monolayer h-BN on HfN(100) by ML-r2SCAN+rVV10 with HSE06 band edges (remark: this method failed a lab check) -> n-type SBH 0.75 eV
Cd(0001) contact to monolayer Bi₂Te₃ by ML-r2SCAN+rVV10 with HSE06 band edges (remark: this method failed a lab check) -> n-type SBH -0.80 eV
monolayer InSe on TaN(100) by ML-r2SCAN+rVV10 with HSE06 band edges (remark: this method failed a lab check) -> n-type SBH 0.59 eV
Hf(0001) contact to monolayer WSSe (S side down) by ML-r2SCAN+rVV10 with HSE06 band edges (remark: this method failed a lab check) -> n-type SBH 0.76 eV
Pb(100) contact to monolayer MoSSe (S side down) by ML-r2SCAN+rVV10 with HSE06 band edges (remark: this method failed a lab check) -> n-type SBH 0.27 eV
monolayer PtTe2 on NiSi2(111) by ML-r2SCAN+rVV10 with HSE06 band edges (remark: this method failed a lab check) -> n-type SBH 0.81 eV
Cu(111) contact to monolayer WS₂ by ML-r2SCAN+rVV10 with HSE06 band edges (remark: this method failed a lab check) -> n-type SBH 0.56 eV
AuAl₂(111) contact to monolayer α-In₂Se₃ (tetrahedral In down) by ML-r2SCAN+rVV10 with HSE06 band edges (remark: this method failed a lab check) -> n-type SBH 0.15 eV
monolayer MoSSe (S side down) on Sb(01-12) by ML-r2SCAN+rVV10 with HSE06 band edges (remark: this method failed a lab check) -> n-type SBH 0.24 eV
monolayer SnSe2 on RuO2(110) by ML-r2SCAN+rVV10 with HSE06 band edges (remark: this method failed a lab check) -> n-type SBH 0.43 eV
monolayer arsenene on TaSe2 by ML-r2SCAN+rVV10 with HSE06 band edges (remark: this method failed a lab check) -> n-type SBH 1.68 eV
Re(0001) contact to monolayer BiOI by ML-r2SCAN+rVV10 with HSE06 band edges (remark: this method failed a lab check) -> n-type SBH -0.63 eV
In(001) contact to monolayer h-BN by ML-r2SCAN+rVV10 with HSE06 band edges (remark: this method failed a lab check) -> n-type SBH 2.61 eV
ZrSiTe contact to monolayer PbI₂ by ML-r2SCAN+rVV10 with HSE06 band edges (remark: this method failed a lab check) -> n-type SBH 0.71 eV
monolayer α-In2Se3 (octahedral In down) on Os(10-10) by ML-r2SCAN+rVV10 with HSE06 band edges (remark: this method failed a lab check) -> n-type SBH 0.01 eV
monolayer α-In2Se3 (tetrahedral In down) on Pb(111) by ML-r2SCAN+rVV10 with HSE06 band edges (remark: this method failed a lab check) -> n-type SBH 0.12 eV